Estimates from a network trained on simulations for materials that may not exist (not calculations):

ML-r2SCAN meta-GGA predicts that Hg4Ir4O13 (P4/nmm) has a bulk modulus of 181 GPa.